Surrogate-model predictions

{"formula": "cubic TaN(100) deposited on cubic CdSe(110)", "xc": "ML-estimated r²SCAN+rVV10", "remark": "this method failed a lab check: work of separation", "interface separation energy [J m⁻²]": 1}
{"formula": "K2O(111) deposited on KBrO3(11-20)", "xc": "ML-estimated r²SCAN+rVV10", "interface separation energy [J m⁻²]": 0.45}
{"formula": "ZrOS(110) deposited on Sr2Nb2O7(010)", "xc": "ML-estimated r²SCAN+rVV10", "interface separation energy [J m⁻²]": 1.29}
{"formula": "Al4CO4(110) deposited on CaSb2O6(11-20)", "xc": "ML-estimated r²SCAN+rVV10", "interface separation energy [J m⁻²]": 2.47}
{"formula": "Rb2PtCl6(111) deposited on CaH2(001)", "xc": "ML-estimated r²SCAN+rVV10", "interface separation energy [J m⁻²]": 0.57}
{"formula": "LaRh(111) deposited on Gd2BiO2(001)", "xc": "ML-estimated r²SCAN+rVV10", "interface separation energy [J m⁻²]": 2.12}
{"formula": "InGaSb2(001) [zincblende (100)] deposited on CuAlTe2(001)", "xc": "ML-estimated r²SCAN+rVV10", "interface separation energy [J m⁻²]": 1.07}
{"formula": "I4/mcm W2B(001) on Fd-3m ZrW2(100)", "xc": "ML-estimated r²SCAN+rVV10", "interface separation energy [J m⁻²]": 6.41}
{"formula": "Tc(10-10) deposited on Nb2GaC(0001)", "xc": "ML-estimated r²SCAN+rVV10", "interface separation energy [J m⁻²]": 5.43}
{"formula": "Fm-3m Cu(110) on Pnma Ca2Sn(100)", "xc": "ML-estimated r²SCAN+rVV10", "remark": "this method failed a lab check: work of separation", "interface separation energy [J m⁻²]": 1.82}
{"formula": "Pnma SrTa2O6(001) on Pm-3m SrTiO3(110)", "xc": "ML-estimated r²SCAN+rVV10", "interface separation energy [J m⁻²]": 2.23}
{"formula": "V3B2(201) deposited on cubic La2O3(110)", "xc": "ML-estimated r²SCAN+rVV10", "remark": "this method failed a lab check: work of separation", "interface separation energy [J m⁻²]": 1.85}
{"formula": "Sc3InN(100) deposited on PtCoO2(0001)", "xc": "ML-estimated r²SCAN+rVV10", "interface separation energy [J m⁻²]": 5.48}
{"formula": "Pnnm PtGe2(010) on Pa-3 PdAs2(100)", "xc": "ML-estimated r²SCAN+rVV10", "interface separation energy [J m⁻²]": 1.86}
{"formula": "TiGa3(112) deposited on tetragonal ZrO2(100)", "xc": "ML-estimated r²SCAN+rVV10", "remark": "this method failed a lab check: work of separation", "interface separation energy [J m⁻²]": 1.3}
{"formula": "PtIn2(111) deposited on Mo3Ga(111)", "xc": "ML-estimated r²SCAN+rVV10", "interface separation energy [J m⁻²]": 2.85}
{"formula": "CoGe2(111) deposited on CuAl2(101)", "xc": "ML-estimated r²SCAN+rVV10", "interface separation energy [J m⁻²]": 2.23}
{"formula": "SrHg(100) deposited on CdCl2(0001)", "xc": "ML-estimated r²SCAN+rVV10", "remark": "this method failed a lab check: work of separation", "interface separation energy [J m⁻²]": 1.22}
{"formula": "P4/nmm PbClF(001) on P63/mmc WSe2(0001)", "xc": "ML-estimated r²SCAN+rVV10", "interface separation energy [J m⁻²]": 0.26}
{"formula": "Fm-3m Ir(110) on P-3m1 Sm2O2Se(01-11)", "xc": "ML-estimated r²SCAN+rVV10", "remark": "this method failed a lab check: work of separation", "interface separation energy [J m⁻²]": 1.98}
{"formula": "Mo(100) deposited on AlSb(110)", "xc": "ML-estimated r²SCAN+rVV10", "remark": "this method failed a lab check: work of separation", "interface separation energy [J m⁻²]": 3.01}
{"formula": "R-3m MoB2(10-14) on Pmc21 AlGaN2(010) [wurtzite (10-10)]", "xc": "ML-estimated r²SCAN+rVV10", "remark": "this method failed a lab check: work of separation", "interface separation energy [J m⁻²]": 2.43}
{"formula": "Au(100) deposited on LaYO3(100)", "xc": "ML-estimated r²SCAN+rVV10", "remark": "this method failed a lab check: work of separation", "interface separation energy [J m⁻²]": 1.07}
{"formula": "Imm2 Cu2SnTe3(010) on Pm-3m LaPd3(100)", "xc": "ML-estimated r²SCAN+rVV10", "interface separation energy [J m⁻²]": 1.95}